Machine-learning estimates, not calculations

surrogate HSE06 run on HfO2 [Pca21], Hf on the O sublattice as a nearest neighbour of a single Ti atom replacing Hf finished: binding energy of the pair in charge state -2 = 1.27 eV